Estimates, from a fitted model

# ML-estimated fundamental band gap [eV]; ML-estimated elastic modulus [GPa]; ML-estimated bulk modulus B [GPa]
In0.2Bi1.8Te3: 0.24 46.2 36.3
CsSm(MoO4)2: 3.8 56 49.3
Nd4FeTe7: 0.38 64 52
YbNi0.1Te0.9 (Fm-3m): 1.3 66 45.9
Rb2Cd3(Fe4O7)4: 1.8 141 156
Rb2Ge2Zn1.5Cd1.5S8: 3.1 38.1 26.9
K0.16Cs1.84DyCu3Se4: 1.7 48.5 36.5
GdCu4B3O10: 2.5 118 105